Calculated results with some random noise added

Crystal  Symmetry  System  Functional  Remark  Result
baddeleyite (zirconium(IV) oxide)  -  lanthanum-carbon pair (La_Zr–C_O)  approximate DFT-HSE06  -  E_bind (energy cost of separating the pair) for (C_O-La_Zr) (q = 0) from C_O (q = +1) + La_Zr (q = -1) 0.98 eV
monoclinic HfO2  P21/c  C on O's site next to interstitial F  approximate DFT-HSE06  C_O–F_i(+5) can rearrange into a lower defect; C_O–F_i(+5) may not be converged; C_O–F_i can rearrange into a lower defect; the host may rearrange around C_O(+6); C_O(+6) may not be converged; F_i can rearrange into a lower defect  E_bind (energy cost of separating the pair) for (C_O-F_i) (q = +5) from C_O (q = +6) + F_i (q = -1) 1.71 eV
gallium mononitride  -  fluorine-scandium pair (F_i–Sc_Ga)  approximate DFT-HSE06  Sc_Ga–F_i(+1) can rearrange into a lower defect; Sc_Ga–F_i can rearrange into a lower defect; the host may rearrange around Sc_Ga–F_i(+1); F_i can rearrange into a lower defect  E_bind (energy cost of separating the pair) for (Sc_Ga-F_i) (q = +1) from Sc_Ga (q = 0) + F_i (q = +1) 1 eV
magnesium monoxide  -  diffusion of oxygen-site chlorine via oxygen vacancies, +1 charge state  approximate DFT-HSE06  At the highest saddle the closed shell isn't the lowest electronic state  three-dimensional migration energy 5.1 eV
rutile tin(IV) oxide  P4_2/mnm  tin-site aluminum  approximate DFT-HSE06  -  (+1/0) level relative to the valence band maximum -0.01 eV
aluminium nitride  -  gallium-gallium pair (Ga_Al–Ga_Al)  approximate DFT-HSE06  -  E_bind (energy cost of separating the pair) for (Ga_Al-Ga_Al) (q = 0) from Ga_Al (q = 0) + Ga_Al (q = 0) 0.34 eV
CuAu-type InGaAs2  -  vacancy-tin pair (V_Ga–Sn_In), an ordered alloy  approximate DFT-HSE06  Sn_In–v_Ga can rearrange into a lower defect; v_Ga can rearrange into a lower defect  E_bind (energy cost of separating the pair) for p-type limit, EF = Ev 0.26 eV
gallium monoarsenide  -  magnesium-indium pair (Mg_Ga–In_Ga)  approximate DFT-HSE06  -  E_bind (energy cost of separating the pair) for (In_Ga-Mg_Ga) (q = -1) from In_Ga (q = 0) + Mg_Ga (q = -1) -0.08 eV
4H-SiC  P63mc  P on C's site next to interstitial O  approximate DFT-HSE06  P_C–O_i(+1) is lower with its parts further apart  E_bind (energy cost of separating the pair) for (P_C-O_i) (q = +1) from P_C (q = +1) + O_i (q = 0) -0.55 eV
elemental silicon  -  sulfur-boron pair (S_Si–B_Si)  approximate DFT-HSE06  -  E_bind (energy cost of separating the pair) for (B_Si-S_Si) (q = 0) from B_Si (q = -1) + S_Si (q = +1) 0.27 eV
α-quartz silicon(IV) oxide  -  nitrogen-aluminum pair (N_O–Al_Si)  approximate DFT-HSE06  -  (−1/−2) level relative to the valence band maximum 5.32 eV
alpha-aluminum(III) oxide  R-3c  chlorine-chlorine pair (Cl_O–Cl_O)  approximate DFT-HSE06  at or just beyond a band edge in HSE06  (0/−1) level relative to the valence band maximum 8.56 eV
fluorite-type calcium difluoride  -  Ge_i diffusion, +2 charge state  approximate DFT-r2SCAN  r2SCAN's barrier changed by -0.34 eV from the smaller supercell to the larger, so it may not be converged in the cell's size  three-dimensional migration energy 1.79 eV
monoclinic gallium sesquioxide  -  nitrogen-fluorine pair (N_O–F_O)  approximate DFT-HSE06  F_O–N_O(+4) may not be converged  E_bind (energy cost of separating the pair) for Fermi level at the host's own trapped hole's level -2.26 eV
zinc-blende ZnS  -  diffusion of sulfur-site chlorine via sulfur vacancies, +3 charge state  approximate DFT-r2SCAN  The guest and the vacancy have formal charges of one sign, so they may repel, and be kept together only by the definition  three-dimensional migration energy 1.58 eV
zinc monoselenide  -  selenium monovacancy  approximate DFT-HSE06  -  (+2/0) level relative to the valence band maximum 1.46 eV